| compound | space group | system | theory | result |
|---|---|---|---|---|
| BaGa2O4 | P21/c | (21-2) surface | ML-DFT (r2SCAN) | r²SCAN adsorption energy of OH 0.4 eV |
| copper germanide (Cu19Ge16) | P1 | (01-1) surface | ML-DFT (r2SCAN) | r²SCAN ΔE_ads(S) -1.0 eV |
| osmium platinum germanide (OsPt3Ge4) | Pm | (011) surface | ML-RPBE | E_ads of CO (RPBE) -1.7 eV |
| Co-Ni-Sn compound CoNiSn | Pmma | (001) surface | ML-DFT (r2SCAN) | r²SCAN adsorption energy of NH3 -0.7 eV |
| Ga3Sn4 | C2/m | (001) surface | ML-RPBE | E_ads of CO (RPBE) -0.1 eV |
| silver zinc aluminum telluride (AgZnAlTe3) | Cm | (010) surface | an ML model of the study of adsorption in HSE06 (starting from r2SCAN's structures) | oxygen adsorption energy calculated with the HSE06 hybrid functional 1.0 eV |
| Ca5Rh2 | C2/c | (100) surface | ML-RPBE | E_ads of CO (RPBE) -1.4 eV |
| MnPd | P4/mmm | (104) surface | an ML model of the study of adsorption in HSE06 (starting from r2SCAN's structures) | adsorption energy E_ads of CO calculated with the HSE06 hybrid functional -1.0 eV |
| Ga5IrSi3O15(010) surface | P-1 | - | an ML model of the study of adsorption in HSE06 (starting from r2SCAN's structures) | hydrogen adsorption energy calculated with the HSE06 hybrid functional 0.1 eV |
| Ta16CuGe4C8Te8 | R3m | (0001) surface | an ML model of the study of adsorption in HSE06+D4 (starting from r2SCAN's structures) | O* adsorption energy ΔE_ads (hybrid DFT, HSE06+D4) 2.6 eV |
| AlGe4Ti4N(100) surface | Pmn2_1 | - | an ML model of the study of adsorption in HSE06+D4 (starting from r2SCAN's structures) | S* adsorption energy ΔE_ads (hybrid DFT, HSE06+D4) -2.1 eV |
| calcium silicide (Ca2Si) | Pnma | (100) surface | an ML model of the study of adsorption in HSE06+D4 (starting from r2SCAN's structures) | ΔE_ads(OH) at the HSE06-D4 level -1.8 eV |